Within ML-r²SCAN, the indium/alumina interface (remark: a learned potential made the glass; this method failed a lab check) is found to have an eWF of 3.90 eV. Within ML-r²SCAN, the largely disordered HfPt/hafnium oxide interface, with 7 O/nm² at the interface (remark: a learned potential made the glass; this method failed a lab check) is found to have an eWF of 3.91 eV. Within ML-r²SCAN, the crystalline Si3IrN4/hafnium silicate interface, with 7 O/nm² at the interface (remark: a learned potential made the glass; this method failed a lab check) is found to have an eWF of 5.21 eV. crystalline V3MoN4 on amorphous Al2O3 was studied in ML-r²SCAN (remark: a learned potential made the glass; this method failed a lab check), where its eWF equals 3.81 eV. Within ML-r²SCAN, the crystalline YZn/hafnium silicate interface (remark: a learned potential made the glass; this method failed a lab check) is found to have an eWF of 3.74 eV. Within ML-r²SCAN, the LaV/hafnium oxide interface, with 7 O/nm² at the interface (remark: a learned potential made the glass; this method failed a lab check) is found to have an eWF of 3.30 eV. Ni3Ta on amorphous Al2O3 was studied in ML-r²SCAN (remark: a learned potential made the glass; this method failed a lab check), where its eWF equals 4.23 eV. the MoBa/alumina interface, with 4.5 O/nm² at the interface was studied in ML-r²SCAN (remark: a learned potential made the glass; this method failed a lab check), where its eWF equals 3.11 eV. crystalline Mo3WN4 on amorphous Al2O3 with 7 O/nm² between them was studied in ML-r²SCAN (remark: a learned potential made the glass; this method failed a lab check), where its eWF equals 5.78 eV. Within ML-r²SCAN, the crystalline Pt3HfN4/hafnium oxide interface (remark: a learned potential made the glass; this method failed a lab check) is found to have an eWF of 4.54 eV. Within ML-r²SCAN, the Ga3Hf/alumina interface, with 2 O/nm² at the interface (remark: a learned potential made the glass; this method failed a lab check) is found to have an eWF of 4.24 eV. Within ML-r²SCAN, the crystalline TaAlC2/alumina interface, with 4.5 O/nm² at the interface (remark: a learned potential made the glass; this method failed a lab check) is found to have an eWF of 3.92 eV. Within ML-r²SCAN, the crystalline Ir3Ta/silica interface (remark: a learned potential made the glass; this method failed a lab check) is found to have an eWF of 4.70 eV. the crystalline Ni3Mo/hafnium oxide interface was studied in ML-r²SCAN (remark: a learned potential made the glass; this method failed a lab check), where its eWF equals 4.37 eV. Within ML-r²SCAN, the Ru3Co/hafnium oxide interface, with 4.5 O/nm² at the interface (remark: a learned potential made the glass; this method failed a lab check) is found to have an eWF of 4.98 eV. Within ML-r²SCAN, the V3Nb/alumina interface, with 4.5 O/nm² at the interface (remark: a learned potential made the glass; this method failed a lab check) is found to have an eWF of 4.03 eV. the crystalline Hf3WN4/hafnium silicate interface was studied in ML-r²SCAN (remark: a learned potential made the glass; this method failed a lab check), where its eWF equals 4.88 eV. Within ML-r²SCAN, the crystalline HfTaC2/hafnium oxide interface (remark: a learned potential made the glass; this method failed a lab check) is found to have an eWF of 3.87 eV. the crystalline TaTiC2/zirconia interface, with 2 O/nm² at the interface was studied in ML-r²SCAN (remark: a learned potential made the glass; this method failed a lab check), where its eWF equals 4.94 eV. the Sn3Ba/zirconia interface was studied in ML-r²SCAN (remark: a learned potential made the glass; this method failed a lab check), where its eWF equals 3.63 eV. Within ML-r²SCAN, the SrTa/hafnium silicate interface (remark: a learned potential made the glass; this method failed a lab check) is found to have an eWF of 3.64 eV. Within ML-r²SCAN, the CdTi/silica interface (remark: a learned potential made the glass; this method failed a lab check) is found to have an eWF of 3.74 eV. Within ML-r²SCAN, In3Cu on amorphous HfSiO4 (remark: a learned potential made the glass; this method failed a lab check) is found to have an eWF of 4.24 eV. Within ML-r²SCAN, the crystalline Hf3V/alumina interface (remark: a learned potential made the glass; this method failed a lab check) is found to have an eWF of 3.58 eV. Within ML-r²SCAN, the Zn3Au/hafnium oxide interface (remark: a learned potential made the glass; this method failed a lab check) is found to have an eWF of 3.89 eV. the crystalline PtTl/hafnium oxide interface, with 4.5 O/nm² at the interface was studied in ML-r²SCAN (remark: a learned potential made the glass; this method failed a lab check), where its eWF equals 5.53 eV. Within ML-r²SCAN, the Re3Pt/alumina interface (remark: a learned potential made the glass; this method failed a lab check) is found to have an eWF of 4.61 eV. Within ML-r²SCAN, the Ca3Al/alumina interface (remark: a learned potential made the glass; this method failed a lab check) is found to have an eWF of 3.24 eV. the VZr/hafnium silicate interface was studied in ML-r²SCAN (remark: a learned potential made the glass; this method failed a lab check), where its eWF equals 3.91 eV. the crystalline MoLu/zirconia interface was studied in ML-r²SCAN (remark: a learned potential made the glass; this method failed a lab check), where its eWF equals 3.55 eV. Within ML-r²SCAN, IrCu on amorphous ZrO2 with 4.5 O/nm² between them (remark: a learned potential made the glass; this method failed a lab check) is found to have an eWF of 5.21 eV. largely disordered La3Cu on amorphous ZrO2 was studied in ML-r²SCAN (remark: a learned potential made the glass; this method failed a lab check), where its eWF equals 3.54 eV.